A fitted model's guesses for materials that may not exist:

Within ML-r2SCAN+rVV10, amorphous Zr₁₇.₅Si₁₄.₅Sc₁.₇O₆₆.₄ (remark: a learned potential made the glass) is found to have a density of 3.98 g/cm³. Within ML-HSE06 + spin-orbit coupling, the InGaAs (In content 87.5%)/In₀.₇₅Al₀.₂₅As₀.₁₂₅P₀.₈₇₅ heterojunction on a (001) InP substrate (remark: this method failed a lab check) is found to have an electron barrier from the first layer into the second of 0.73 eV. Mg on Cu's site in Cu3PSe3S (space group Cm) was studied in ML-HSE06 (remark: further charges may be stable), where its transition level above valence band (+1/0) equals 1.10 eV. Within ML-HSE06, the (11-20) surface of TmInGeS (space group R3m) (from the bulk band edges) (remark: 4f levels left out) is found to have an ionization potential of 4.18 eV. Within ML-r2SCAN with HSE06's shift, amorphous Ti₂₃.₇La₉.₁Zr₂.₁O₆₅.₂ (remark: a learned potential made the glass; this method failed a lab check) is found to have a predicted Tauc gap of 4.26 eV. ZnAl₄As₄Se (space group Pmn2₁, No. 31) was studied in ML-r2SCAN+rVV10, where its predicted band gap equals 1.94 eV. the AuZn/Si (111) contact was studied in ML-r2SCAN, where its interface energy equals 0.64 J/m². Within ML-r2SCAN, Ca₃Tm₄Hg₂MoO₁₄ (space group C2/c, No. 15) is found to have a static permittivity of 18.9. Within ML-HSE06 + spin-orbit coupling, the GaAs/ZnSTe (Te content 75%) heterojunction on a (001) GaSb substrate (remark: this method failed a lab check) is found to have a hole barrier from the first layer into the second of 0.44 eV. HfLa5Ca6 (space group Immm) was studied in ML-r2SCAN, where its predicted band gap equals 0.00 eV. Within ML-PBEsol, HfAlSi (space group P-6m2) is found to have a shear modulus of 58 GPa. Within ML-r2SCAN with HSE06 band edges, the AuGa₂/diamond (110) contact (remark: this method failed a lab check) is found to have an electron barrier of 4.21 eV. Within an ML model of a dielectric-dependent hybrid + spin-orbit coupling, the Ba₀.₅Ca₀.₅Hf₀.₂₅Sn₀.₇₅O₃/BiAl₀.₂₅Sc₀.₇₅O₃ heterojunction on a (001) Ba₀.₅Sr₀.₅Sn₀.₂₅Ge₀.₇₅O₃ substrate (remark: this method failed a lab check) is found to have a hole barrier from the first layer into the second of -1.67 eV. AuNbF₆ (space group R3̄, No. 148) was studied in ML-r2SCAN, where its mean electron mass equals 3.3 electron masses. Within ML-r2SCAN+D3, amorphous silicon-sulfur (19 at.% Si and 81 at.% S) (remark: a learned potential made the glass) is found to have a formation energy of -0.33 eV/atom. Within ML-r2SCAN+rVV10, the interface between CuPd (110) and ZrC (001) (rock salt structure) (remark: this method failed a lab check) is found to have a work of separation of 2.80 J/m². Within ML-HSE06, LuNp₂F₁₂ (space group P3̄m1, No. 164) is found to have an electronic permittivity of 2.39. Within ML-r2SCAN+rVV10 with HSE06 band edges, P63/mmc Sr(0001) on R-3m NaRhO2(10-14) (remark: this method failed a lab check) is found to have an electron barrier of 1.62 eV. Li₃In₂Si₂P₃ (space group P2₁, No. 4) was studied in ML-HSE06, where its predicted band gap equals 1.41 eV. La3Ta9B4O24 (space group P2/c) was studied in ML-r2SCANh, where its static permittivity equals 15.1. K4SrSb2O2F14 (space group P-4m2) was studied in ML-r2SCAN and r2SCAN+rVV10, where its electronic permittivity equals 2.01. amorphous Al53Ta26La21 oxide was studied in ML-r2SCAN+rVV10 (remark: a learned potential made the glass), where its formation energy equals -3.31 eV/atom. Within ML-r2SCAN, amorphous Se76Zr16Ge5Zn3 oxide (remark: a learned potential made the glass) is found to have a static dielectric constant of 10.3. the InAsSb (Sb content 6.25%)/ZnSe heterojunction on a (001) GaAs substrate was studied in ML-HSE06 + spin-orbit coupling (remark: this method failed a lab check), where its electron barrier from the first layer into the second equals 0.80 eV.